Values estimated by a neural network for materials that may not exist (not first-principles results)

Calculations on a-Sc0.5Pr0.5O1.29N0.14 on a 4H-SiC substrate with ML-r2SCAN with hybrid band edges (remark: a learned potential made the glass; this method failed a lab check; 4f levels left out) yield a conduction band offset of Sc0.5Pr0.5O1.29N0.14 with respect to 4H-SiC of 0.2 eV.
Calculations on a-Si0.9Ga0.1O1.67N0.19 on a 1L MoS2 substrate with ML-r2SCAN with hybrid band edges (remark: a learned potential made the glass; this method failed a lab check) yield a conduction band offset of Si0.9Ga0.1O1.67N0.19 with respect to MoS2 of 2.7 eV.
Calculations on amorphous Ho0.6Y0.4O1.5 on GaN with ML-r2SCAN with hybrid band edges (remark: a learned potential made the glass; this method failed a lab check; 4f levels left out) yield a conduction band offset of Ho0.6Y0.4O1.5 with respect to GaN of 1.3 eV.
With ML-r2SCAN with hybrid band edges, we obtain for amorphous Si0.8Ba0.2O1.8 on AlGaAs2 (remark: a learned potential made the glass; this method failed a lab check) a conduction band offset of Si0.8Ba0.2O1.8 with respect to AlGaAs2 of 2.1 eV.
Calculations on a-Ge0.8Sc0.2O1.9 on a 1L MoSe2 substrate with ML-r2SCAN with hybrid band edges (remark: a learned potential made the glass; this method failed a lab check) yield a conduction band offset of Ge0.8Sc0.2O1.9 with respect to MoSe2 of 0.4 eV.
With ML-r2SCAN with hybrid band edges, we obtain for a-Ge0.6Tm0.4O1.8 on a 1L WSe2 substrate (remark: a learned potential made the glass; this method failed a lab check; 4f levels left out) a conduction band offset of Ge0.6Tm0.4O1.8 with respect to WSe2 of 0.5 eV.
Calculations on a-La0.5Ti0.5O1.07N0.46 on a Ge substrate with ML-r2SCAN with hybrid band edges (remark: a learned potential made the glass; this method failed a lab check) yield a conduction band offset of La0.5Ti0.5O1.07N0.46 with respect to Ge of 1.7 eV.
With ML-r2SCAN with hybrid band edges, we obtain for a-Hf0.6Al0.4O1.8 on a GaAs substrate (remark: a learned potential made the glass; this method failed a lab check) a conduction band offset of Hf0.6Al0.4O1.8 with respect to GaAs of 2.3 eV.
Calculations on a-B0.7Sr0.3O1.35 on a 1L MoS2 substrate with ML-r2SCAN with hybrid band edges (remark: a learned potential made the glass; this method failed a lab check) yield a conduction band offset of B0.7Sr0.3O1.35 with respect to MoS2 of 3.6 eV.
Calculations on amorphous Ta0.8Zr0.2O2.4 on InGaAs2 with ML-r2SCAN with hybrid band edges (remark: a learned potential made the glass; this method failed a lab check) yield a conduction band offset of Ta0.8Zr0.2O2.4 with respect to InGaAs2 of 2.1 eV.
With ML-r2SCAN with hybrid band edges, we obtain for amorphous Nb0.6Si0.4O1.4N0.6 on GaN (remark: a learned potential made the glass; this method failed a lab check) a conduction band offset of Nb0.6Si0.4O1.4N0.6 with respect to GaN of 0.7 eV.
With ML-r2SCAN with hybrid band edges, we obtain for a-BTbO3 on a 1L MoTe2 substrate (remark: a learned potential made the glass; this method failed a lab check; 4f levels left out) a conduction band offset of BTbO3 with respect to MoTe2 of 2.7 eV.
With ML-r2SCAN with hybrid band edges, we obtain for a-Al0.9Y0.1O1.5 on a 1L MoS2 substrate (remark: a learned potential made the glass; this method failed a lab check) a conduction band offset of Al0.9Y0.1O1.5 with respect to MoS2 of 2.4 eV.
With ML-r2SCAN with hybrid band edges, we obtain for a-La0.8Ga0.2O1.5 on a 1L MoTe2 substrate (remark: a learned potential made the glass; this method failed a lab check) a conduction band offset of La0.8Ga0.2O1.5 with respect to MoTe2 of 3.0 eV.
Calculations on a-Ta0.6Nd0.4O2.1 on a Si substrate with ML-r2SCAN with hybrid band edges (remark: a learned potential made the glass; this method failed a lab check; 4f levels left out) yield a conduction band offset of Ta0.6Nd0.4O2.1 with respect to Si of 1.2 eV.
With ML-r2SCAN with hybrid band edges, we obtain for a-Si0.7Zr0.3O2 on a 4H-SiC substrate (remark: a learned potential made the glass; this method failed a lab check) a conduction band offset of Si0.7Zr0.3O2 with respect to 4H-SiC of 2.0 eV.
Calculations on a-Mg0.8Si0.2O1.2 on a 1L MoS2 substrate with ML-r2SCAN with hybrid band edges (remark: a learned potential made the glass; this method failed a lab check) yield a conduction band offset of Mg0.8Si0.2O1.2 with respect to MoS2 of 3.2 eV.
Calculations on a-Zr0.9P0.1O2.05 on an InGaAs2 substrate with ML-r2SCAN with hybrid band edges (remark: a learned potential made the glass; this method failed a lab check) yield a conduction band offset of Zr0.9P0.1O2.05 with respect to InGaAs2 of 2.5 eV.
With ML-r2SCAN with hybrid band edges, we obtain for amorphous Lu0.8Y0.2O1.5 on monolayer WS2 (remark: a learned potential made the glass; this method failed a lab check) a conduction band offset of Lu0.8Y0.2O1.5 with respect to WS2 of 2.9 eV.
With ML-r2SCAN with hybrid band edges, we obtain for amorphous Si1O1.22N0.52 on Ge (remark: a learned potential made the glass; this method failed a lab check) a conduction band offset of Si1O1.22N0.52 with respect to Ge of 3.8 eV.
Calculations on a-Nb0.8Zr0.2O2.4 on a GaAs substrate with ML-r2SCAN with hybrid band edges (remark: a learned potential made the glass; this method failed a lab check) yield a conduction band offset of Nb0.8Zr0.2O2.4 with respect to GaAs of 0.7 eV.
With ML-r2SCAN with hybrid band edges, we obtain for a-Ta0.9Hf0.1O2.45 on a 4H-SiC substrate (remark: a learned potential made the glass; this method failed a lab check) a conduction band offset of Ta0.9Hf0.1O2.45 with respect to 4H-SiC of 0.4 eV.
Calculations on a-Sm0.6Ge0.4O1.7 on a 1L MoS2 substrate with ML-r2SCAN with hybrid band edges (remark: a learned potential made the glass; this method failed a lab check; 4f levels left out) yield a conduction band offset of Sm0.6Ge0.4O1.7 with respect to MoS2 of 2.5 eV.
With ML-r2SCAN with hybrid band edges, we obtain for a-La0.7Lu0.3O1.09N0.27 on a 4H-SiC substrate (remark: a learned potential made the glass; this method failed a lab check) a conduction band offset of La0.7Lu0.3O1.09N0.27 with respect to 4H-SiC of -0.2 eV.
With ML-r2SCAN with hybrid band edges, we obtain for amorphous Hf0.9Sm0.1O1.95 on InP (remark: a learned potential made the glass; this method failed a lab check; 4f levels left out) a conduction band offset of Hf0.9Sm0.1O1.95 with respect to InP of 2.6 eV.
Calculations on amorphous Al0.6Sb0.4O1.9 on GaN with ML-r2SCAN with hybrid band edges (remark: a learned potential made the glass; this method failed a lab check) yield a conduction band offset of Al0.6Sb0.4O1.9 with respect to GaN of 0.7 eV.
Calculations on a-P0.6Lu0.4O2.1 on a 4H-SiC substrate with ML-r2SCAN with hybrid band edges (remark: a learned potential made the glass; this method failed a lab check) yield a conduction band offset of P0.6Lu0.4O2.1 with respect to 4H-SiC of 3.2 eV.
Calculations on amorphous Zr0.7Nb0.3O2.15 on Ge with ML-r2SCAN with hybrid band edges (remark: a learned potential made the glass; this method failed a lab check) yield a conduction band offset of Zr0.7Nb0.3O2.15 with respect to Ge of 1.6 eV.
Calculations on a-Hf0.9Ba0.1O1.9 on a 4H-SiC substrate with ML-r2SCAN with hybrid band edges (remark: a learned potential made the glass; this method failed a lab check) yield a conduction band offset of Hf0.9Ba0.1O1.9 with respect to 4H-SiC of 0.8 eV.
Calculations on a-Y0.8Ta0.2I1.11N0.12 on a GaN substrate with ML-r2SCAN with hybrid band edges (remark: a learned potential made the glass; this method failed a lab check) yield a conduction band offset of Y0.8Ta0.2I1.11N0.12 with respect to GaN of 1.1 eV.
With ML-r2SCAN with hybrid band edges, we obtain for a-Sm0.9Zr0.1O1.55 on a 1L WSe2 substrate (remark: a learned potential made the glass; this method failed a lab check; 4f levels left out) a conduction band offset of Sm0.9Zr0.1O1.55 with respect to WSe2 of 2.5 eV.
With ML-r2SCAN with hybrid band edges, we obtain for a-Hf0.8Ti0.2O1.45N0.36 on a 4H-SiC substrate (remark: a learned potential made the glass; this method failed a lab check) a conduction band offset of Hf0.8Ti0.2O1.45N0.36 with respect to 4H-SiC of -0.1 eV.